Properties predicted by machine learning (not simulated directly):

Formula, Theory, Remark, Young's modulus [GPa]
amorphous hafnium zirconium aluminum oxynitride (Hf₀.₄₈Zr₀.₃₇Al₀.₁₅O₁.₄₉₇N₀.₂₈₅), ML-r²SCAN+rVV10, a learned potential made the glass, 152
a-Si₀.₄₇B₀.₃P₀.₁₅Sn₀.₀₈O₁.₉₃, ML-r²SCAN+rVV10, a learned potential made the glass, 50.4
a-In₀.₇₁Ga₀.₁₄Sn₀.₁Zn₀.₀₅O₁.₅₃, ML-r²SCAN+rVV10, a learned potential made the glass, 111
amorphous Ge20As9Se53Te18, ML-r²SCAN+rVV10, a learned potential made the glass, 15.3
amorphous Sb13Se39Te48, ML-r²SCAN+rVV10, a learned potential made the glass, 18.4
a-W₀.₅₁Ge₀.₃₇B₀.₁₂, ML-r2SCAN, a learned potential made the glass; the modulus is about 15% above a fully relaxed glass's, 149
a-Si₀.₆₉O₀.₁₂H₀.₁N₀.₀₉ (density 2.493 g/cm³), ML-r²SCAN+rVV10, a learned potential made the glass, 120
amorphous Sb18Si13Se69, ML-r²SCAN+rVV10, a learned potential made the glass, 15.2